A machine-learned model estimated all of the following values to approximate the stated functional; they are not calculations or measurements. Some random noise has been added.

With estimated HSE06, the trap binding energy (last interstitial only, all species neutral, positive if trapped) for the defect in Ge made by adding interstitial Li to a vacancy whose nearest neighbours include four Ga is about 1.2 eV.
This section concerns germanium containing an interstitial Ag atom attached to a vacancy with two Se on neighbouring lattice sites, whose attachment energy (one extra neutral interstitial joining a neutral cluster, positive if bound) in estimated HSE06 is 2.9 eV.
This section concerns the S-on-Si substitution as a nearest neighbour of Ru at an interstitial site in SiGe, whose neutral complex binding energy in estimated HSE06 is 1.3 eV.
At the estimated HSE06 level, the pairwise binding energy for the Ga_Ge substitutional defect and an interstitial Ag atom side by side in SiGe, ordered as zinc blende (the real alloy is random) (remark: all defects neutral) is about 1.4 eV.
If you need the pair stabilization energy (energy saved by combining two neutral defects into a neutral complex) for Li on the Ge sublattice and substitutional Mg on the Ge site in adjacent positions in the Ge lattice, estimated HSE06 gives about 1.9 eV.
Density functional theory with estimated HSE06 puts the pair stabilization energy (energy saved by combining two neutral defects into a neutral complex) for a defect pair in SiGe, ordered as zinc blende (the real alloy is random) with S occupying one Ge site next to Be occupying one Si site at about 2.45 eV.
In the estimated HSE06 description of W on the Si sublattice as a nearest neighbour of a single Ba atom replacing Si in SiGe (F-43m), the pair binding energy (energy of the isolated neutral defects minus that of the neutral pair) is 0.36 eV.
In estimated HSE06, the interstitial trapping energy associated with a single Fe interstitial added to a dopant-vacancy complex of composition In2V in Si (remark: all defects neutral) is about 2.25 eV.
The estimated HSE06 pair stabilization energy (energy saved by combining two neutral defects into a neutral complex) for germanium containing one C atom in place of a host Ge atom and the B-on-Ge substitution as nearest neighbours is -0.66 eV.
For Nb on the Ge sublattice and H at an interstitial site side by side in SiGe (F-43m), we find the estimated HSE06 pair binding energy (energy of the isolated neutral defects minus that of the neutral pair) to be 1.6 eV.
Using estimated HSE06, we find that the total binding energy for a vacancy decorated with two Te and two Bi on adjacent substitutional sites in silicon (remark: all defects neutral) is 9.1 eV.
According to estimated HSE06, the total neutral-cluster binding energy for the dopant-decorated vacancy AlAs3V in silicon equals about 6.6 eV.
We consider the vacancy-centred Sn3NV cluster in Ge (Fd-3m), for which the estimated HSE06 full dissociation energy (cost of separating the cluster into a vacancy and individual dopants, all neutral) is 3.4 eV.
The estimated HSE06 number for the pair dissociation energy (energy needed to split the neutral pair into isolated neutral defects) of interstitial Zr next to the In_Ge substitutional defect in germanium is 1.7 eV.
